| crystal | symmetry | case | functional | result |
|---|---|---|---|---|
| Fr2Cs4Sn3Cl18 | Fm-3m | - | ML-DFT-HSE06 | predicted electronic band gap 3.79 eV |
| tetragonal TlPb4TbSe6(100) surface | I4_1/amd | - | ML-r2SCAN+rVV10 | surface formation energy 0.38 J m-2 |
| monoclinic ZnNiP2S6 | P2_1/c | temperature: 300 | ML-r2SCAN+rVV10 | κ_L (avg., isotopically pure, 300 K, r2SCAN-BTE) 3.04 W m-1 K-1 |
| rhombohedral antimony | R-3m | dilute Al dopant | ML-r2SCAN+rVV10 | enthalpy of dissolution of the solute from its elemental form 0.34 eV |